Values estimated by a neural network for materials that may not exist

ML-DFT-r2SCAN run on A15 Nb, dilute limit of Pt doping finished: solution enthalpy referenced to the pure solute element = -2.17 eV
ML-r²SCAN+rVV10 run on Fm-3m Ir2P(110) on Fm-3m Co(111) (remark: this method failed a lab check) finished: W_sep = 4.30 J m⁻²
ML-r²SCAN+rVV10 run on Ge4SbTe4 [P3m1], neutral V_Ge, Ge-rich chemical potentials finished: formation energy = -0.13 eV
ML-DFT-r2SCAN run on Sc4ZrN3 [P63/mmc] (remark: without LO-TO splitting) finished: highest-frequency Γ mode without LO–TO splitting = 554 1/cm